SnLa$_3$MgSb$_3$O$_{14}$ in R$\bar{3}$m, #166, temperature: 300; ML-r2SCAN; isotopically pure average lattice thermal conductivity at 300 K (r2SCAN, BTE) 2.26 W/m-K
Ba$_3$NbRuIrO$_9$ in P6$_3$mc, #186, at 300 K; ML-r2SCAN; phonon thermal conductivity of the isotopically pure crystal 3.4 W/m-K
ScF$_3$ in Pna2$_1$, #33; ML-r2SCAN; isotopically pure average lattice thermal conductivity at 300 K (r2SCAN, BTE) 2.79 W/m-K
Ca$_2$ZrV$_8$Bi$_{12}$O$_{42}$ in P$\bar{1}$, #2, at 300 K; ML-r²SCAN+U; phonon thermal conductivity of the isotopically pure crystal 0.97 W/m-K
Ca$_3$BiP in Pnma, #62, temperature: 300; ML-r²SCAN+rVV10; isotopically pure average lattice thermal conductivity at 300 K (r2SCAN, BTE) 1.05 W/m-K
ScInS3 in I41md; ML-r2SCAN; isotopically pure average lattice thermal conductivity at 300 K (r2SCAN, BTE) 3.20 W/m-K
FrCsCoO$_2$ in C2/c, #15, at 300 K; ML-r²SCAN+U; phonon thermal conductivity of the isotopically pure crystal 0.71 W/m-K
Rb$_2$Hf$_2$Zr$_4$SeS$_{14}$ in P$\bar{4}$2$_1$m, #113, at 300 K; ML-r²SCAN+rVV10; phonon thermal conductivity of the isotopically pure crystal 1.11 W/m-K
HfSe$_2$Te in P2$_1$/m, #11; ML-r²SCAN+rVV10; isotopically pure average lattice thermal conductivity at 300 K (r2SCAN, BTE) 2.48 W/m-K
Mg$_3$Ca$_2$Si$_2$N$_6$ in C2/c, #15; ML-r2SCAN; isotopically pure average lattice thermal conductivity at 300 K (r2SCAN, BTE) 4.2 W/m-K
ordered Cu$_2$W$_{0.25}$Mo$_{0.75}$Te$_4$ in P$\bar{4}$m2, #115, at 300 K; ML-r2SCAN; phonon thermal conductivity of the isotopically pure crystal 2.95 W/m-K
K2V4O11 in C2/m; ML-r2SCAN; isotopically pure average lattice thermal conductivity at 300 K (r2SCAN, BTE) 1.74 W/m-K
NaSr4Sb3O in I4/mcm, at 300 K; ML-r²SCAN+rVV10; phonon thermal conductivity of the isotopically pure crystal 1.90 W/m-K
In$_2$Hf$_2$O$_7$ in Cc, #9; ML-r2SCAN; isotopically pure average lattice thermal conductivity at 300 K (r2SCAN, BTE) 1.99 W/m-K
AlNb$_8$B$_7$O$_{32}$ in I$\bar{4}$2m, #121; ML-r2SCAN; isotopically pure average lattice thermal conductivity at 300 K (r2SCAN, BTE) 16.5 W/m-K
ordered Ga$_{1.5}$In$_{0.5}$O$_3$ in Cmc2$_1$, #36; ML-r2SCAN; isotopically pure average lattice thermal conductivity at 300 K (r2SCAN, BTE) 3.8 W/m-K
Rb$_2$NaCo(CN)$_6$ in P2$_1$/c, #14; ML-r2SCAN; isotopically pure average lattice thermal conductivity at 300 K (r2SCAN, BTE) 0.79 W/m-K
Ba$_2$MnSiO$_6$ in C2/c, #15, at 300 K; ML-r²SCAN+U; phonon thermal conductivity of the isotopically pure crystal 3.6 W/m-K
AgIn$_4$GaSe$_8$ in P$\bar{4}$2m, #111, at 300 K; ML-r²SCAN+rVV10; phonon thermal conductivity of the isotopically pure crystal 1.70 W/m-K
Cd2CaWO6 in P21/c; ML-r2SCAN; isotopically pure average lattice thermal conductivity at 300 K (r2SCAN, BTE) 2.22 W/m-K
GaCl$_3$ in P321, #150, at 300 K; ML-r2SCAN; phonon thermal conductivity of the isotopically pure crystal 0.98 W/m-K
Hg3GeO4Cl2 in Pnma, at 300 K; ML-r2SCAN; phonon thermal conductivity of the isotopically pure crystal 0.80 W/m-K
SrHf(AsO$_4$)$_2$ in C2/m, #12, at 300 K; ML-r²SCAN+U; phonon thermal conductivity of the isotopically pure crystal 1.67 W/m-K
Ca$_2$FeAlO$_5$ in Pmc2$_1$, #26, at 300 K; ML-r²SCAN+U; phonon thermal conductivity of the isotopically pure crystal 3.3 W/m-K
LaY$_2$In$_3$O$_9$ in P6$_3$cm, #185; ML-r2SCAN; isotopically pure average lattice thermal conductivity at 300 K (r2SCAN, BTE) 8.6 W/m-K
Sc2SnTe4 in C2/m; ML-r²SCAN+rVV10; isotopically pure average lattice thermal conductivity at 300 K (r2SCAN, BTE) 1.33 W/m-K
Na$_2$CuSbS$_4$ in I$\bar{4}$2m, #121, temperature: 300; ML-r2SCAN; isotopically pure average lattice thermal conductivity at 300 K (r2SCAN, BTE) 0.88 W/m-K
NaCuZnGeSe4 in I-4; ML-r2SCAN; isotopically pure average lattice thermal conductivity at 300 K (r2SCAN, BTE) 1.69 W/m-K
Sr$_2$YSbO$_6$ in P2$_1$/c, #14, temperature: 300; ML-r2SCAN; isotopically pure average lattice thermal conductivity at 300 K (r2SCAN, BTE) 3.5 W/m-K
SrGeN2 in P21/c, temperature: 300; ML-r²SCAN+rVV10; isotopically pure average lattice thermal conductivity at 300 K (r2SCAN, BTE) 2.70 W/m-K
ordered Zn$_{0.5}$Cd$_{0.5}$InTeAs in Pmm2, #25, temperature: 300; ML-r2SCAN; isotopically pure average lattice thermal conductivity at 300 K (r2SCAN, BTE) 6.7 W/m-K
Sn2TeSe in P21/m, temperature: 300; ML-r²SCAN+rVV10; isotopically pure average lattice thermal conductivity at 300 K (r2SCAN, BTE) 1.14 W/m-K